Formula	Space group	Method	Remark	Result
rhombohedral Al3Si2	R-3m	ML-rev-vdW-DF2	-	formation energy per atom 0.11 eV per atom
tetragonal Pt9InSb2(110) surface	P4/mmm	ML-r2SCAN	-	WF 4.79 eV
monoclinic Rb3Y2ScO6	C2/m	ML-r2SCAN	-	predicted energy band gap 4.09 eV
Mg2Au on c-BN(001)	-	ML-r2SCAN with HSE06 band edges	this method failed a lab check	Schottky barrier height for electrons 2.91 eV